formula; symmetry; functional; reflectance (450 nm) [%]
Hf4SnO; Pnc2; ML-r2SCAN; 46.7
AlNiSrSi2; No. 119; ML-r2SCAN; 46.6
Zn3Ti2Y24Se16S9; No. 166; ML-r2SCAN; 20.6
CdNi4La2Ge3; No. 115; ML-r2SCAN; 42.3